Estimates, from a fitted model

For each compound: ML-estimated band gap [electron volts]; ML-estimated volume per atom [Å³]; ML-estimated Debye temperature [kelvin]
InGa4AgSe8 1.83 25.2 220
O12RbSb3Te2 3.76 14.98 300
NdOBr0.2Cl0.8 4.82 18.53 300
O6PbRu3 0.40 11.85 370
Cs0.05Tl0.95Sb2I7 1.96 41.4 110
K2S4GeZn 3.44 24.6 250
GeK2Ni 0.91 31.8 170
SnH5CI2.6Br0.4N2 1.66 20.5 150
N1.92P0.08H8CuCl4 2.87 12.22 280
La0.92Y0.08GaTe3 0.57 31.9 190
Li2O6STc 2.76 12.11 370
In2MgTe4 1.56 34.4 170
Ba2LiS4 2.40 25.3 240
Al3Bi9O21SrV4 1.65 13.99 310
AsSeSn 0.81 24.9 210
Cl9K5Ti 3.10 29.0 210
Sc0.94Gd0.06CuS2 1.86 18.38 340
Ba4Li0.75Na0.25Ta3O12 4.26 14.00 370
BrHoO 5.61 19.86 230
CsTm0.03Ca0.97Br3 6.52 36.8 150
Tb0.12Dy2.88Al0.5SiS7 2.57 20.8 310
Zr0.75Hf0.25Se2 1.00 25.0 210
Yb3LuSc5PO16 3.82 11.87 500
CoO6SbZn2 2.35 10.48 490
Ca0.4Sr0.6O 6.05 15.68 490
Pb6S8Zr [Fm-3m, no. 225] 0.87 25.8 200
Ba3CdNb2O9 3.71 14.43 390
Rb2Pr2Sb2S9 2.13 27.4 210
La0.03In0.97Sb 0.26 33.9 200
Mg0.1Zn0.9Fe2O4 1.94 10.65 550
HfO5SiSr 6.29 13.27 450
Eu4Cl6S 2.97 26.3 220